CdTi₃O₇ [No. 9] was studied in ML-HSE06 hybrid DFT, where its static dielectric constant equals 49.6.
VFeO₄ [No. 82] was studied in ML-r2SCAN meta-GGA, where its static dielectric constant equals 6.8.
Tl₂GeS₃ [No. 2] was studied in ML-r2SCAN and r2SCAN+rVV10, where its static dielectric constant equals 20.2.
Mg₈(TeO₄)(SO₄)₇ [No. 8] was studied in ML-r2SCAN meta-GGA, where its static dielectric constant equals 6.8.
Na5ReN4 [Pmmn] was studied in ML-r2SCANh, where its static dielectric constant equals 7.1.
Sr5CaCu12Si6Se24 [C2] was studied in ML-r2SCAN+rVV10, where its static dielectric constant equals 12.7.
LaCoGe₂O₇ [No. 14] was studied in ML-r2SCAN+U and HSE06, where its static dielectric constant equals 11.9.
Within ML-r2SCAN meta-GGA, LiBiSiGe₄ [No. 82] is found to have a static dielectric constant of 24.6.
BeNiAs2O7 [P1] was studied in ML-r2SCAN+U and HSE06, where its static dielectric constant equals 7.6.
FeGe₆AsO₁₆ [No. 47] was studied in ML-r2SCAN+U, with PBEsol+U's ε∞, where its static dielectric constant equals 16.6.
Mn(NI₃)₂·2H₂O [No. 14] was studied in ML-r2SCAN+U+rVV10 and HSE06, where its static dielectric constant equals 10.0.
Within ML-r2SCAN and HSE06, BaAgZrF₇ [No. 62] is found to have a static dielectric constant of 11.2.
Within ML-r2SCAN+U, with HSE06's ε∞, Sr₂Br₃O₉ [No. 9] is found to have a static dielectric constant of 8.5.
Within ML-r2SCAN meta-GGA, BaHfS₃ (barium hafnium sulfide) [No. 62] is found to have a static dielectric constant of 50.1.
Fr2SrAg2GeF13 [P1] was studied in ML-r2SCAN meta-GGA, where its static dielectric constant equals 7.8.
Within ML-r2SCAN and r2SCAN+rVV10, CaMgTe₂ [No. 87] is found to have a static dielectric constant of 10.9.
Within ML-r2SCAN meta-GGA, Ca₃V₂O₈ (tricalcium divanadate) [No. 166] is found to have a static dielectric constant of 21.8.
Within ML-r2SCAN and r2SCAN+rVV10, SrPuMnSe₃ [No. 63] is found to have a static dielectric constant of 15.2.
Lu₃GaO₆ [No. 148] was studied in ML-r2SCAN meta-GGA, where its static dielectric constant equals 12.5.
Within ML-r2SCAN and r2SCAN+rVV10, TlYbI₃ [No. 86] is found to have a static dielectric constant of 11.3.
CaMg₃Ti₄O₁₂ [No. 146] was studied in ML-PBE0, where its static dielectric constant equals 26.8.
Ra₂IrNbO₆ [No. 225] was studied in ML-r2SCAN meta-GGA, where its static dielectric constant equals 22.1.
K₃U₂Tl₃F₁₄ [No. 4] was studied in ML-r2SCAN+U and HSE06, where its static dielectric constant equals 11.8.
Within ML-r2SCAN and r2SCAN+rVV10, Ag₂InGaS₄ [No. 82] is found to have a static dielectric constant of 9.2.
P₂TeSe₆ [No. 146] was studied in ML-r2SCAN and r2SCAN+rVV10, where its static dielectric constant equals 22.3.
Within ML-HSEsol, Rb3As9P2 [Pbcn] is found to have a static dielectric constant of 7.3.
Within ML-r2SCAN meta-GGA, Gd4Hf3O12 [P-1] is found to have a static dielectric constant of 18.3.
Within ML-r2SCAN+U, with HSE06's ε∞, MnV₂O₆ (manganese(II) metavanadate) [No. 12] is found to have a static dielectric constant of 19.4.
Within ML-r2SCANh, KGeOF₃ [No. 40] is found to have a static dielectric constant of 6.06.
CsLaMnCl₆ [No. 149] was studied in ML-r2SCAN+U+rVV10 and HSE06, where its static dielectric constant equals 6.32.
Pb₂ZrTiO₆ (lead zirconate titanate 50/50) [No. 12] was studied in ML-r2SCAN meta-GGA, where its static dielectric constant equals 155.
Sr5PoSe4 [I4/m] was studied in ML-r2SCAN and r2SCAN+rVV10, where its static dielectric constant equals 10.7.